Cr3C2(101)/Cu2ZnGeSe4(001) interface, coincidence cell 2; ML-r²SCAN+rVV10 with HSE06 band edges (remark: this method failed a lab check); electron barrier height: 0.28 eV
C17H15CuNO4 (No. 2); ML-r²SCAN+rVV10; shear elastic modulus: 6.8 GPa
Bi (No. 227), single platinum impurity atom; ML-r2SCAN; dissolution energy from the elemental solute: 0.58 eV
BaO3 (No. 41), (100) slab; ML-r2SCAN; surface energy σ: 0.45 J m⁻²
Co3Au on amorphous Al2O3 with 4.5 O/nm² between them; ML-r2SCAN (remark: a learned potential made the glass; this method failed a lab check); Φm,eff: 5.52 eV
Mo2P4Se15 (P21/c); ML-r²SCAN+U; predicted E_gap: 1.33 eV
HfO2/crystalline Ti3MoC4 interface, with 7 O/nm² at the interface; ML-r2SCAN (remark: a learned potential made the glass); unrelaxed work of adhesion: 2.95 J m⁻²
monolayer ZrSe2 on Cu3Au(111); ML-r²SCAN+rVV10; rigid work of separation: 0.89 J m⁻²
La3BiSn4O14 (No. 166); ML-r2SCAN; predicted E_gap: 3.61 eV
Cr deposited on AlGaN2(10-10); ML-r²SCAN with HSE06 band edges (remark: this method failed a lab check); electron barrier height: 1.68 eV
YRuGa5 (P4/mmm); ML-PBEsol; shear elastic modulus: 57 GPa
glassy SiAlOxNy (Si:Al = 69:31, O:N = 80:20); an ML model of a learned potential; density: 2.57 g cm⁻³
amorphous As39Ge49S12; an ML model of a learned potential; density: 4.62 g cm⁻³
ZnO(11-20)/ZnSnAs2(110) heterojunction, coincidence cell 4; ML-r²SCAN+rVV10 with HSE06 band edges; valence band offset of ZnO with respect to ZnSnAs2: -1.97 eV
Cs2KTlBr6 (No. 225), (331) slab; ML-r²SCAN+rVV10; ionization potential (IP): 6.39 eV
VFeSb(110) with a MnAl(001) overlayer; ML-r²SCAN+rVV10 (remark: this method failed a lab check); interfacial work of separation: 3.31 J m⁻²
Ba7PdAu4 (No. 8); ML-r2SCAN; shear elastic modulus: 9.0 GPa
Sc4FeC2Sb (P-6m2); ML-r2SCAN; plasma energy: 2.79 eV
KMn(SO4)2 (No. 12); ML-r²SCAN+U and HSE06; static dielectric constant κ: 6.9
Ca2(Te2O5)(TeO3) (No. 2), N replacing O; ML-HSE06 (remark: further charges may be stable); transition level ε(0/1-) measured from the VBM: 1.60 eV
V4GaC2 (No. 63), (010) slab; an ML model of the study of adsorption in HSE06 (starting from r²SCAN's structures); adsorption energy E_ads of S at the HSE06 level: -2.99 eV
amorphous Sn46Al29B17Hf8 oxide; ML-r²SCAN+rVV10 (remark: a learned potential made the glass); energy of formation: -2.39 eV/atom
bilayer BiOI; ML-r²SCAN+rVV10 (remark: this method failed a lab check); work of adhesion: 0.270 J m⁻²
ZrTiWS7 (No. 51), (001) slab; ML-r²SCAN+rVV10; workfunction: 5.89 eV